Estimated by a model fitted to DFT

ML-estimated r2SCAN+rVV10 run on α-V2C(010)/rock-salt KI(110) (remark: this method failed a lab check: work of separation) finished: ideal work of separation = 0.83 J/m2
ML-estimated r2SCAN+rVV10 run on LaAlO3(10−10) covered by Sb(0001) (remark: this method failed a lab check: a work of adhesion's change between two substrates) finished: ideal work of separation = 0.36 J/m2
ML-estimated r2SCAN+rVV10 run on P42/mnm MoO2(001) on F-43m BeSe(100) (remark: this method failed a lab check: work of separation) finished: ideal work of separation = 2.44 J/m2
ML-estimated r2SCAN+rVV10 run on WO3(010) covered by Au(001) (remark: this method failed a lab check: a work of adhesion's change between two substrates) finished: ideal work of separation = 0.42 J/m2